Learned estimates of DFT results (not first-principles results).

Formula, Method, Remark, Barrier height ΦBn [eV]
"tetragonal TiAl(110)/monoclinic LuNbO4(22-1) Schottky contact, lattice match 3", ML-r2SCAN+rVV10 with HSE06 band edges, this method failed a lab check, 0.94
Im-3m Cs(100) on I4/mmm PbF4(001), ML-r2SCAN+rVV10 with HSE06 band edges, this method failed a lab check, -0.19
hexagonal TaS2(0001)/zinc-blende BeTe(110) Schottky contact, ML-r2SCAN+rVV10 with HSE06 band edges, this method failed a lab check, 2.29
B20 PdGa(110)/tetragonal SnO2(110) Schottky contact, ML-r2SCAN+rVV10 with HSE06 band edges, this method failed a lab check, -0.15